Within ML-r2SCAN+rVV10 with HSE06 band edges, the interface between Y (0001) and MgF2 (100) (rutile structure) is found to have an Ec − EF at the interface of 1.81 eV.
Zr in Ir at 550 K was studied in ML-DFT-r2SCAN, where its GB segregation free energy equals -0.78 eV.
Within ML-DFT-r2SCAN, Ca4 Ge8 Mn3 O24 Zn1 in P1, #1 is found to have a shear modulus μ of 49 GPa.
amorphous 80ZnO-14MgO-6SnO2 (mol%) was studied in ML-r2SCAN+rVV10 (remark: a learned potential made the glass), where its formation energy per atom (E_form) equals -1.73 eV/atom.
the a-Ba0.8Ge0.2O1.2/GaN interface was studied in ML-r2SCAN with hybrid band edges (remark: a learned potential made the glass; this method failed a lab check), where its conduction band offset (barrier for electrons) equals 1.10 eV.
the interface between V2H and SiGe (110) was studied in ML-r2SCAN with HSE06 band edges (remark: this method failed a lab check), where its Ec − EF at the interface equals 0.62 eV.
Al1 C3 Y3 in Pmma, #51 was studied in ML-DFT-r2SCAN, where its predicted electronic band gap equals 0.00 eV.
Cr1 Li1 O6 Zr2 in C2/c, #15 was studied in ML-r2SCAN+U+rVV10, where its shear modulus μ equals 67 GPa.